Surrogate-model predictions

When the Mg-S pair (Mg(Zr)–S(O)) in HfZrO4 (Pc) (ordered alloy) is calculated with ML-predicted HSE (remark: shallow levels aren't counted), the trap depth Ec − Et (2+/0) is 3.37 eV.
When Ba on B's site next to interstitial C in BN (F-43m) is calculated with surrogate HSE (remark: shallow levels aren't counted), the trap depth Ec − Et (2-/3-) is 0.47 eV.
We ran estimated HSE on the Ca-F pair (Ca(In)–F(i)) in bixbyite In2O3 (remark: shallow levels aren't counted) and found that its trap depth Ec − Et (-/2-) is 1.04 eV.
We ran surrogate HSE on Ge on Ga's site next to Nb on Ga's site in wurtzite GaN (P63mc) (remark: shallow levels aren't counted) and found that its trap depth Ec − Et (2+/+) is 0.97 eV.
We ran ML-HSE on the vacancy-Fe pair (Vac(Hf)–Fe(i)) in monoclinic HfO2 (P21/c) (remark: shallow levels aren't counted) and found that its trap depth Ec − Et (3+/2+) is 5.18 eV.
We ran estimated HSE on C on La's site next to interstitial C in hexagonal La2O3 (P-3m1) (remark: shallow levels aren't counted) and found that its trap depth Ec − Et (3+/+) is 2.35 eV.
When the P-S pair (P(Ge)–S(Ge)) in diamond-cubic Ge (Fd-3m) is calculated with ML-estimated HSE (remark: shallow levels aren't counted), the trap depth Ec − Et (+/-) is 0.01 eV.